According to ML-DFT-r2SCAN, amorphous SiO2/HfO2 with an oxide layer of 75% Sc and 25% Sr (remark: a learned potential made the glass; this method failed a lab check; the HfO2 is largely crystalline) has a ΔVT of -0.453 V.
At the ML-DFT-r2SCAN level, amorphous SiO2/HfO2 with an oxide layer of Po, at 3.6×10¹⁴ cations/cm² (remark: a learned potential made the glass; this method failed a lab check; the HfO2 is largely crystalline) shows a ΔVT of -0.844 V.